ML estimates for known or invented materials.

[ML-DFT (r2SCAN)] TiNiP [Pnma, No. 62]: optical dielectric constant (real part, 633 nm) = 6.3
[ML-r2SCAN+rVV10] RbSr3Cl7 [P212121, No. 19]: energy spacing of the two uppermost valence bands = 0.001 eV
[ML-r2SCAN+rVV10] a-Zn0.66In0.19Ge0.07Ga0.08O1.205 (remark: a learned potential made the glass): ⟨CN_cation⟩ = 4.48
[ML-DFT (r2SCAN)] Ta2Ni4Ga3Ge [P-4m2]: calculated density = 10.6 g/cm³
[ML-r2SCAN+rVV10] MgAlPO [Pna21, No. 33]: m*h,∥c = 1.81 m_e
[ML-DFT (r2SCAN)] AlRuTiO5 [P21/c, No. 14]: volume per atom = 10.12 Å3/atom
[ML-r2SCAN shifted to the HSE06 gap] Bi3YBr4O16 [C222, No. 21]: threshold energy for direct absorption of 10 per micrometer = 5.05 eV
[ML-r2SCAN + spin-orbit coupling] K2MoO4 [C2/m, No. 12]: r2SCAN-calculated gap including spin-orbit effects = 4.97 eV
[ML-DFT (r2SCAN)] Rb5Bi(P2O7)2 [P-1, No. 2]: hole DOS effective mass = 12.4 m_e
[ML-DFT (r2SCAN)] Ba2RaO3 [Fddd, No. 70]: vibrational free energy F_vib at T = 1000 K = -429 meV per atom
[ML-DFT (r2SCAN)] Sc3Al8 [C2/m, No. 12]: modulus of elasticity = 167 GPa
[ML-r2SCAN+rVV10] In15WSe16S8 [Cm, No. 8]: formation energy with SOC = -0.57 eV atom⁻¹
[ML-DFT (r2SCAN)] UMn2Si2 [I4/mmm]: magnitude of the spin polarisation P at the Fermi energy = 0.0 %
[ML-DFT (r2SCAN)] SrCa2Re3F18 [R-3, No. 148]: predicted Eg^dir = 2.28 eV
[ML-r2SCAN + spin-orbit coupling] MgB2C2 [Pnnm, No. 58]: r2SCAN-calculated gap including spin-orbit effects = 1.49 eV
[ML-DFT (r2SCAN)] La3Pt2As4 [C2/m, No. 12]: interband contribution to ε2 at 2 eV = 15.5